cubic cerium thorium oxide (Ce<sub>3</sub>ThO<sub>8</sub>) (Pm-3m), (110) face by ML-r2SCAN+D4 -> valence band maximum below the vacuum level 5.85 eV
cubic cesium dysprosium rhenium oxide (Cs<sub>2</sub>DyReO<sub>6</sub>) (Fm-3m), (100) face by ML-r2SCAN meta-GGA (remark: 4f levels left out) -> valence band maximum below the vacuum level 3.79 eV